ML estimates (not first-principles results).

ML-r2SCAN gives CsNaCa2Re2O10 (P4/nmm) (at 300 K) a lattice thermal conductivity of 1.22 W/(m K). ML-r2SCAN+rVV10 predicts that Mg<sub>8</sub>Ga<sub>10</sub>Se<sub>14</sub>S<sub>9</sub> (P1) (T = 300 K) has a lattice thermal conductivity of 5.9 W/(m K). ML-r2SCAN predicts that CaPd<sub>2</sub>O<sub>3</sub> (I4<sub>1</sub>/amd) (T = 300 K) has a lattice thermal conductivity of 10.1 W/(m K). ML-r2SCAN+rVV10 predicts that Sr15ZrSiO19 (P1) (at 300 K) has a lattice thermal conductivity of 2.59 W/(m K).